Estimated by a model fitted to DFT

Q: What does surrogate DFT-r2SCAN give for V_Al-mediated K_Al diffusion in aluminum?
A: The migration barrier is 1.24 eV.

Task: estimate the ML-estimated DFT-HSE06 result for interstitial C next to interstitial Co in 4H-SiC (space group P63mc) (remark: shallow levels aren't counted).
Answer: transition level ε(+/0) measured from the VBM 1.77 eV

Task: estimate the ML-estimated DFT-r2SCAN result for V_O-mediated As_O diffusion in α-quartz silica (q=+3).
Answer: migration barrier 3.57 eV

Task: estimate the ML-estimated DFT-HSE06 result for the Fe-Mg pair (Fe_i–Mg_Al) in aluminum nitride.
Answer: pairing energy (> 0 is attractive) for Fermi energy at the conduction band edge 0.28 eV

Task: estimate the ML-estimated DFT-r2SCAN result for V_In-mediated Fe_In diffusion in bixbyite indium oxide (q=+2).
Answer: migration barrier 2.64 eV

Task: estimate the ML-predicted DFT-r2SCAN result for O hopping between interstitial positions in gallium arsenide (q=0).
Answer: migration barrier 1.82 eV

Q: What does estimated DFT-r2SCAN give for V_Hf-mediated Y_Hf diffusion in polar orthorhombic hafnium oxide (q=-5)?
A: The migration barrier is 2.87 eV.

Task: estimate the estimated DFT-HSE06 result for the Mn-Sn pair (Mn_i–Sn_B) in cubic boron arsenide (space group F-43m, no. 216).
Answer: pairing energy (> 0 is attractive) for Sn_B⁺ + Mn_i⁺ -> (Sn_B-Mn_i)²⁺ -0.42 eV

Task: estimate the ML-DFT-HSE06 result for N on C's site next to interstitial Be in C (space group Fd-3m).
Answer: pairing energy (> 0 is attractive) for N_C⁰ + Be_i⁰ -> (N_C-Be_i)⁰ 2.61 eV

Task: estimate the surrogate DFT-HSE06 result for Na on Zn's site next to P on In's site in InGaZnO4 (space group P2/m) (an ordered alloy) (remark: shallow levels aren't counted).
Answer: transition level ε(2+/+) measured from the VBM 0.05 eV

Q: What does estimated DFT-r2SCAN give for As hopping between interstitial positions in fluorite-type calcium fluoride (q=+1)?
A: The migration barrier is 1.16 eV.

Q: What does estimated DFT-HSE06 give for the Sc-C pair (Sc_Al–C_Al) in θ-alumina (space group C2/m, no. 12)?
A: The pairing energy (> 0 is attractive) for C_Al²⁺ + Sc_Al⁰ -> (C_Al-Sc_Al)²⁺ is 0.39 eV.

Task: estimate the surrogate DFT-HSE06 result for the P-B pair (P_Si–B_Ge) in zinc-blende Si0.5Ge0.5 (space group F-43m, no. 216) (ordered alloy).
Answer: pairing energy (> 0 is attractive) for neutral pair from neutral constituents 1.33 eV

Task: estimate the ML-DFT-HSE06 result for the Li-Cr pair (Li_i–Cr_Si) in silicon (remark: shallow levels aren't counted).
Answer: transition level ε(2+/+) measured from the VBM 0.05 eV

Task: estimate the ML-predicted DFT-HSE06 result for S on N's site next to interstitial C in wurtzite GaN (space group P63mc).
Answer: pairing energy (> 0 is attractive) for Fermi energy at mid-gap -0.48 eV

Q: What does ML-estimated DFT-r2SCAN give for Pd hopping between interstitial positions in β-gallium oxide (q=+2)?
A: The migration barrier is 0.87 eV.

Q: What does ML-DFT-HSE06 give for La on Hf's site next to Ta on Zr's site in HfZrO4 (space group Pc) (an ordered alloy) (remark: shallow levels aren't counted)?
A: The transition level ε(-/2-) measured from the VBM is 5.2 eV.

Task: estimate the ML-DFT-HSE06 result for the Mo-F pair (Mo_Cd–F_Te) in cadmium telluride (remark: shallow levels aren't counted).
Answer: transition level ε(2+/+) measured from the VBM 0.36 eV

Q: What does surrogate DFT-HSE06 give for the Ni-S pair (Ni_i–S_O) in α-quartz germanium dioxide (space group P3_121, no. 152)?
A: The pairing energy (> 0 is attractive) for Fermi energy at mid-gap is 0.37 eV.

Q: What does ML-estimated DFT-r2SCAN give for Fe hopping between interstitial positions in rutile titanium dioxide (q=+2)?
A: The migration barrier is 1.32 eV.

Task: estimate the ML-estimated DFT-HSE06 result for the Na-Ge pair (Na_Si–Ge_Si) in hafnium silicate (space group I4_1/amd, no. 141).
Answer: pairing energy (> 0 is attractive) for Fermi energy at mid-gap 0 eV

Task: estimate the estimated DFT-HSE06 result for the P-Mg pair (P_N–Mg_Si) in beta-silicon nitride.
Answer: pairing energy (> 0 is attractive) for Fermi energy at the conduction band edge -1.06 eV

Task: estimate the ML-predicted DFT-HSE06 result for the P-As pair (P_Zr–As_O) in m-zirconia.
Answer: pairing energy (> 0 is attractive) for As_O⁻ + P_Zr³⁻ -> (As_O-P_Zr)⁴⁻ 0.66 eV

Q: What does estimated DFT-HSE06 give for the Ge-B pair (Ge_Y–B_Y) in C-type yttrium oxide?
A: The pairing energy (> 0 is attractive) for Fermi energy at mid-gap is 0.79 eV.

Q: What does ML-DFT-HSE06 give for the Co-Fe pair (Co_i–Fe_Zn) in zinc oxide?
A: The pairing energy (> 0 is attractive) for neutral pair from neutral constituents is 0.22 eV.